Estimated by a model fitted to DFT

crystal & functional & remark & work of separation [J/m²] \\
\hline
In (101) on PbF2 (111) & ML-estimated r²SCAN+rVV10 & this method failed a lab check: a work of adhesion's change between two substrates & 0.5 \\
Ce (111) on YF3 (001) & ML-estimated r²SCAN+rVV10 & this method failed a lab check: a work of adhesion's change between two substrates & 1.2 \\
Mo2N (001) on top of ZnCr2O4 (100) & ML-estimated r²SCAN+rVV10 & this method failed a lab check: work of separation & 2.8 \\
C2/m Ti8Se3(001) on F-43m AlAs(110) & ML-estimated r²SCAN+rVV10 & this method failed a lab check: work of separation & 1.8 \\
RuAl (110) on top of monoclinic Al2O3 (100) & ML-estimated r²SCAN+rVV10 & this method failed a lab check: work of separation & 0.8 \\
tetragonal MoO2 (101) on top of MnAl (201) & ML-estimated r²SCAN+rVV10 & - & 2.4 \\
Ag (100) on top of KNbO3 (010) & ML-estimated r²SCAN+rVV10 & this method failed a lab check: work of separation & 0.7 \\
PtSe2 (0001) on top of 6H SiC (0001)B & ML-estimated r²SCAN+rVV10 & this method failed a lab check: work of separation & 0.8 \\